{"compound": "Ni4MgAg3", "space_group": "Pmmm", "method": "ML-r2SCAN", "worst-axis resistivity scaling figure of merit ρ0 × λ [×10⁻¹⁶ Ω m²]": 13}
{"compound": "La2Y2Ta2SeO", "space_group": "C2/m", "method": "ML-r2SCAN+rVV10", "N(EF) with SOC [per eV per atom]": 0.63}
{"compound": "CaAu2In5", "space_group": "Immm", "method": "ML-r2SCAN", "volume-normalised absorption cross-section of a small spherical particle in water over 700–1350 nm [μm²/μm³]": 2.8}
{"compound": "Mg2CdZn2S5", "space_group": "I-4m2", "method": "ML-r2SCAN+rVV10 and r2SCAN", "maximum harvesting FOM (e31,f)²/(ε_0ε_r) [GPa]": 1.3}